RbBaSr<sub>2</sub>Po<sub>4</sub>Au in P-3m1; ML-r2SCAN meta-GGA; orientation-averaged linear expansion coefficient α(300 K) 19 ppm/K
Lu<sub>3</sub>BiO<sub>6</sub> in P-1; ML-r2SCAN meta-GGA; orientation-averaged linear expansion coefficient α(300 K) 6 ppm/K
PtSeSCl<sub>6</sub> in C2/m; ML-r2SCAN+rVV10, quasi-harmonic to first order; direction-averaged linear expansion coefficient α<sub>L</sub>(300 K) computed with the r2SCAN functional 26 ppm/K
BaCa<sub>3</sub>Ta<sub>2</sub>N<sub>2</sub>O<sub>6</sub> in C2; ML-r2SCAN, quasi-harmonic to first order; direction-averaged linear expansion coefficient α<sub>L</sub>(300 K) computed with the r2SCAN functional 10 ppm/K
ordered In<sub>0.75</sub>Ga<sub>0.25</sub>P in P-43m; ML-r2SCAN meta-GGA; orientation-averaged linear expansion coefficient α(300 K) 5 ppm/K
Ni<sub>2</sub>MoO<sub>4</sub> in Fd-3m; ML-r2SCAN, quasi-harmonic to first order; direction-averaged linear expansion coefficient α<sub>L</sub>(300 K) computed with the r2SCAN functional 5 ppm/K
Na9Zn5Ga2B3O17 in P1; ML-r2SCAN, quasi-harmonic to first order; direction-averaged linear expansion coefficient α<sub>L</sub>(300 K) computed with the r2SCAN functional 11 ppm/K
Ca2Si2As3P in C2; ML-r2SCAN+rVV10, quasi-harmonic to first order; direction-averaged linear expansion coefficient α<sub>L</sub>(300 K) computed with the r2SCAN functional 9 ppm/K
HfIn4Pb4O16 in P212121; ML-r2SCAN, quasi-harmonic to first order; direction-averaged linear expansion coefficient α<sub>L</sub>(300 K) computed with the r2SCAN functional 7 ppm/K
Ag<sub>2</sub>Si<sub>2</sub>O<sub>5</sub> in Pbcn; ML-r2SCAN+U; orientation-averaged linear expansion coefficient α(300 K) 10 ppm/K
Mn<sub>2</sub>CoSi<sub>4</sub>Ni in P2<sub>1</sub>; ML-r2SCAN, quasi-harmonic to first order; direction-averaged linear expansion coefficient α<sub>L</sub>(300 K) computed with the r2SCAN functional 10 ppm/K
Hf<sub>8</sub>Ti<sub>3</sub>Ta<sub>5</sub>Cu<sub>12</sub> in Pmmm; ML-r2SCAN, quasi-harmonic to first order; direction-averaged linear expansion coefficient α<sub>L</sub>(300 K) computed with the r2SCAN functional 9 ppm/K